Estimated by a model fitted to DFT

Q: What does surrogate r2SCAN+rVV10 give for a film of MgH₂(100) on Rb₂Te(110)?
A: The work of separation (WoS) is 0.4 J/m^2.